README: all listed values are machine-learned estimates of what the stated method would give and should not be cited as calculations or measurements. Some random noise has been added.

As for a complex of hydrogen replacing tellurium and manganese replacing cadmium in zinc-blende CdTe, the E_bind (neutral defects, isolated defects minus complex) with estimated hybrid DFT (HSE06) comes out at 1.1 eV.
Using estimated hybrid DFT (HSE06), we find that the binding energy (positive if they attract) (between neutral defects) for Cu on Ga's site next to interstitial Ni in zinc-blende GaSb (F-43m) is 1.2 eV.
If estimated hybrid DFT (HSE06) is used for platinum replacing indium complexed with chlorine replacing phosphorus (Pt_{In}–Cl_{P}) in zinc-blende InP, the resulting binding energy (positive if they attract) (between neutral defects) is about 1.04 eV.
As for the Al-vacancy pair (Al_Ga–V_Ga) in gallium(III) antimonide, the binding energy (positive if they attract) (between neutral defects) with estimated hybrid DFT (HSE06) comes out at 0.5 eV.
Based on estimated hybrid DFT (HSE06), the Eb (energy released on pairing) for neutral defects for the vacancy–Co complex (V_O–Co_i) in rutile GeO2 (P42/mnm) is estimated at about 1.62 eV.
The estimated hybrid DFT (HSE06) prediction for the binding energy for neutral defects (> 0 is attractive) of C on As's site next to interstitial C in zinc-blende GaAs (F-43m) is about 3.1 eV.
For the (Cr_Sc–Ti_i) defect complex in cubic Sc2O3 (Ia-3), the complex binding energy (positive means attraction) for neutral defects at the estimated hybrid DFT (HSE06) level of theory is 2.3 eV.
In the estimated hybrid DFT (HSE06) description of one scandium atom adsorbed on the sheet in the first coordination shell of cobalt substituting for W in 1L WSe2, the binding energy (separated minus paired, all defects neutral) is 4.0 eV.
The binding energy E_b (neutral pair from neutral constituents, positive = bound) for Nb on Ga's site next to Se on O's site in InGaZnO4 (P2/m, an ordered alloy), according to estimated hybrid DFT (HSE06), is -1.24 eV.
Using estimated hybrid DFT (HSE06), we find that the binding energy (neutral pair from neutral constituents, positive = bound) for Be at the Al position next to the Ru interstitial in corundum (aluminum(III) oxide) is 7.32 eV.
